# Estimates from a network trained on simulations for known or invented materials (not calculations)

When the Ti(10-10)–ML PtSe2 interface is calculated with ML-r2SCAN+rVV10 with HSE06 band edges (remark: this method failed a lab check), the electron barrier is 1.77 eV.
We ran ML-r2SCAN+rVV10 on the (10-14) surface of Ba4CaO5 in R-3m and found that its surface energy is 0.56 J/m2.